Estimates for ideal, clean interfaces

- Im-3m W(111)/P4/nmm BaHBr(001): ML-predicted r²SCAN+rVV10 (remark: this method failed a lab check: work of separation) work of interfacial separation 0.6 J m-2